Estimates from a network trained on simulations for materials that may not exist (not first-principles results):

We ran ML-r2SCAN+rVV10 on non-crystalline 78MgO–22La2O3 (mol%) (remark: a learned potential made the glass) and found that its energy of formation from the elements is -3.16 eV/atom. We ran ML-r2SCAN meta-GGA on In3Ru on top of a-ZrO2, with 2 interfacial O atoms per nm² (remark: a learned potential made the glass; this method failed a lab check) and found that its effective work function of the metal on the dielectric is 4.29 eV. We ran ML-r2SCAN+rVV10 on CuPd(110) on aluminium diboride-structured MgB2(10−11) (remark: this method failed a lab check) and found that its work of separation is 3.25 J/m2. We ran ML-r2SCAN+U+rVV10 on KTlSnCl4 in P21/m and found that its average electron effective mass is 0.88 m₀. When a dilute Se solute in Pd in Fm-3m is calculated with ML-r2SCAN meta-GGA, the solution energy relative to the elemental solute is -0.06 eV. We ran an ML model of a dielectric-dependent hybrid + spin-orbit coupling on BaZrO3/LaSc0.5Al0.5O3 on SrZr0.75Sn0.25O3(001) (remark: this method failed a lab check) and found that its ΔE_c (second layer relative to the first layer) is 1.26 eV. When amorphous SiO2/HfO2 with an oxide layer of Mo is calculated with ML-r2SCAN meta-GGA (remark: a learned potential made the glass; this method failed a lab check; the HfO2 is largely crystalline), the ΔV_th is -0.245 V. We ran ML-r2SCAN meta-GGA on the (110) surface of SrAg2GaSn in I4mm and found that its workfunction is 3.64 eV. When non-crystalline 42.6B2O3–44.1SiO2–8.8CaO–4.4Al2O3 (mol%) is calculated with ML-r2SCAN with HSE06's shift (remark: a learned potential made the glass; this method failed a lab check), the predicted Tauc gap energy E_T is 7.57 eV. When LiTi3N2 (0001) in P63/mmc is calculated with ML-RPBE, the ΔE_Cl (RPBE) is -2.60 eV. When non-crystalline Te0.56Y0.37Al0.07O1.317N0.309 is calculated with ML-r2SCAN meta-GGA (remark: a learned potential made the glass), the form. energy is -2.05 eV/atom. We ran ML-r2SCAN+rVV10 on Cs3CeLu2S6 in C2/m and found that its average electron effective mass is 0.64 m₀. We ran ML-r2SCAN+rVV10 on KHC4O4F2 in Pbcm and found that its heat of formation is -1.27 eV/atom. We ran ML-r2SCAN+rVV10 with HSE06 band edges on Na2Te(111) with a TbAsO4(100) overlayer (remark: 4f levels left out) and found that its ΔE_v (film relative to the substrate) is -3.73 eV. We ran ML-r2SCAN+rVV10 on amorphous C71Si15O14 at 3.084 g/cm³ (remark: a learned potential made the glass) and found that its elastic modulus is 398 GPa. We ran ML-GW (G₀W₀@r2SCAN) on Na3Mn2TaO6 in C2/m and found that its predicted energy band gap is 3.88 eV. When Cd(0001) on M′-fergusonite-structured YTaO4(010) is calculated with ML-r2SCAN+rVV10 (remark: this method failed a lab check), the work of separation is 0.41 J/m2. We ran ML-r2SCAN+U on In2Fe3Mo4O16 (010) in C2 and found that its specific surface energy is 0.46 J/m2. We ran ML-GW (G₀W₀@HSE06) on LiY3GeS7 in P63 and found that its predicted energy band gap is 3.70 eV. We ran ML-r2SCAN+rVV10 with HSE06 band edges on Fm-3m KCl(100) on Fd-3m ZnAl2S4(100) and found that its ΔE_v (film relative to the substrate) is -0.73 eV. When non-crystalline 79Y2O3–11Bi2O3–10La2O3 (mol%) is calculated with ML-r2SCAN meta-GGA (remark: a learned potential made the glass), the ε_s is 20.3. We ran ML-r2SCAN+rVV10 on 1L GaS in contact with Pt(100) and found that its energy per unit area to separate the interface into unrelaxed slabs is 1.28 J/m2. We ran ML-r2SCAN meta-GGA on the (Al_Ge + Ge_Al) defect complex in Al2GeO5 in Cmcm (charge: 0) and found that its E_f (close antisite pair) is 0.35 eV. When rhombohedral LaAlO3(11-20) on a tetragonal BaTiO3(110) substrate, coincidence cell 2 is calculated with ML-r2SCAN+rVV10 (remark: this method failed a lab check), the work of separation is 3.16 J/m2.